| Formula | Symmetry | Case | Theory | Remark | Result |
|---|---|---|---|---|---|
| amorphous Si37Hf24Y20Mg19 oxide | - | - | ML-r²SCAN with HSE06's shift | a learned potential made the glass; this method failed a lab check | predicted E$_g$ (Tauc) 6.06 eV |
| rhombohedral SrCN$_2$ | R$\bar{3}$m, No. 166 | - | ML-DFT-HSE06 | - | predicted E$_{gap}$ 4.40 eV |
| (010)-oriented monoclinic Ga$_2$O$_3$ surface | Cc, No. 9 | - | ML-DFT-r2SCAN | - | ionization energy 7.74 eV |
| PbPuTiO6 | P-31c | - | ML-DFT-HSE06 | - | predicted E$_{gap}$ 2.37 eV |
| orthorhombic In$_2$CuY | Cmcm, No. 63 | Cu–In exchange defect, charge: 0 | ML-DFT-r2SCAN | - | total energy change on exchanging the positions of two nearby atoms 0.80 eV |
| Si$_{0.8}$Hf$_{0.2}$O$_x$N$_y$ glass (N/(N+O) = 0.71) | - | - | ML-r²SCAN with HSE06's shift | a learned potential made the glass; this method failed a lab check | predicted E$_g$ (Tauc) 3.91 eV |
| amorphous Al77Ta23 oxide | - | - | ML-r²SCAN+rVV10 | a learned potential made the glass | formation energy -3.16 eV per atom |
| (010)-oriented orthorhombic Al$_3$ZnCa$_3$ surface | Cmcm, No. 63 | - | ML-DFT-r2SCAN | - | WF 2.63 eV |
| LaLuO$_3$/CaSnO$_3$ (substrate: Sr$_{0.5}$Pb$_{0.5}$SnO$_3$(001)) | - | - | an ML model of a dielectric-dependent hybrid + SOC | this method failed a lab check | CBO (CaSnO$_3$ − LaLuO$_3$) -3.18 eV |
| monoclinic AuAgTeS$_3$ | P2$_1$/m, No. 11 | vacant silver site (Va$_\text{Ag}$) | ML-r²SCAN+rVV10 with HSE06 band edges | further charges may be stable | (-/0) acceptor level above the valence band 0.04 eV |
| tetragonal Ni$_9$TaLa$_2$ | P4/mmm, No. 123 | - | ML-DFT-r2SCAN | - | plasma frequency ω$_p$ 2.84 eV |
| monoclinic InCd$_3$KS$_5$ | C2, No. 5 | - | ML-r²SCAN+rVV10 | - | E$_{form}$ -0.89 eV per atom |
| tetragonal ZnSrBaTeO$_6$ | P4/nmm, No. 129 | - | ML-r²SCAN+rVV10 | - | predicted E$_{gap}$ 1.92 eV |
| Gd3ZnAlO7 | P63 | (11-20) surface | an ML model of the study of adsorption in HSE06 (starting from r²SCAN's structures) | - | energy of adsorption of H$_2$O from the Heyd–Scuseria–Ernzerhof (HSE06) functional -1.13 eV |
| rhombohedral Ca$_3$NaSbS$_6$ | R$\bar{3}$c, No. 167 | - | ML-DFT-HSE06 | - | predicted E$_{gap}$ 2.02 eV |
| triclinic SnCaTe$_2$ | P1, No. 1 | - | ML-DFT-r2SCAN | - | electronic part of the relative permittivity at the r²SCAN level 14.7 |